1. Co4Ni3 (R-3m), (11-23) surface: ML-r2SCAN work function 4.92 eV
2. Zr15GaCo2 (P41212), (110) face: ML-r2SCAN work function 3.48 eV
3. W2O (I41/amd), (101) face: ML-r2SCAN work function 4.33 eV
4. Au4HgSb12 (Im-3), (321) face: ML-r2SCAN work function 4.54 eV